These calculated values have been blurred a little, so none is exact

When mobile interstitial Ca [+2] in CdTe (space group F-43m) (zinc-blende) is calculated with approximate r2SCAN, the diffusion barrier (in all three dimensions) is 1.93 eV.
When a complex of Ga replacing a Si atom and an extra, interstitial Fe atom in diamond cubic Si (space group Fd-3m) is calculated with approximate HSE06 (remark: at or just beyond a band edge in HSE06), the 0/-1 ionization level above the VBM is 1.28 eV.
We ran approximate HSE06 on a complex of Sc at a Ce site and the O vacancy in cubic CeO2 (remark: a lower state of Sc_Ce–v_O(0) may be missing; a lower state of v_O(0) may be missing) and found that its binding energy (positive if they attract) (between neutral defects) is 3.03 eV.
When Hf on the Y site beside Hf on the Y site in bixbyite Y2O3 is calculated with approximate HSE06, the pair binding energy at total charge +2 is -0.04 eV.
We ran approximate HSE06 on Mg on Al's site next to N on O's site in rhombohedral LaAlO3 and found that its transition level below conduction band (+3/+2) is 3.79 eV.
When the Cl_O-Na_Zn complex in wurtzite ZnO is calculated with approximate HSE06 (remark: a level of Na_Zn may be missing), the binding energy (Fermi level at mid-gap) is 0.24 eV.
We ran approximate HSE06 on substitutional F on the O site as a nearest neighbour of the Si-on-Ge substitution in quartz-type GeO2 and found that its binding energy with the Fermi level at mid-gap is 0.33 eV.
When one C atom in place of a host O atom with substitutional N on the O site as its nearest neighbour in bixbyite In2O3 is calculated with approximate HSE06 (remark: C_O–N_O(+5) may not be converged; the host may rearrange around C_O(+4)), the binding energy (positive if they attract) (C_O(+4) + N_O(+1) → C_O–N_O(+5)) is 2.69 eV.
We ran approximate HSE06 on the nearest-neighbour configuration of an empty Zn lattice site and a single S vacancy in zinc-blende ZnS (remark: the host may rearrange around v_S–v_Zn(+2)) and found that its binding energy (positive if they attract) (v_S(+2) + v_Zn(0) → v_S–v_Zn(+2)) is 1.44 eV.
We ran approximate HSE06 on an O_N substitution beside C substituting for Ga in wurtzite GaN (space group P63mc) and found that its charge-conserving binding energy for C_Ga(+1) + O_N(+1) + e⁻ → C_Ga–O_N(+1) is 1.21 eV.
We ran approximate r2SCAN on interstitial Mo atoms [+2] in YF3 (orthorhombic, unpaired electrons: 2) and found that its migration barrier (along [0 1 0]) is 2.14 eV.
When the La_Zr substitutional defect adjacent to La occupying one Zr site in monoclinic ZrO2 is calculated with approximate HSE06 (remark: the host may rearrange around La_Zr–La_Zr(0)), the binding energy in the neutral charge state is 1.01 eV.
When the nearest-neighbour configuration of O on the N sublattice and substitutional O on the N site in hexagonal BN is calculated with approximate HSE06, the (+1/0) level measured from the valence band maximum is 3.63 eV.
When Nb migration by the vacancy mechanism in Pt (space group Fm-3m) (fcc, on Pt's site, paired with a vacancy of Pt) is calculated with approximate r2SCAN (remark: The lowest form has the vacancy as far from the guest as the definition allows, so they may repel, and be kept together only by the definition), the kinetic barrier to long-range diffusion (in all three dimensions) is 2.27 eV.
When a complex of the C vacancy and a missing Si atom in 4H-SiC is calculated with approximate HSE06 (remark: v_Si can rearrange into a lower defect), the binding energy of the pair in charge state -3 is 3.32 eV.
When a nearest-neighbor pair of a V_Ge vacancy and nitrogen in place of one germanium atom in diamond-cubic Ge is calculated with approximate HSE06, the binding energy (positive if they attract) (N_Ge(+1) + v_Ge(-1) → N_Ge–v_Ge(0)) is 2.11 eV.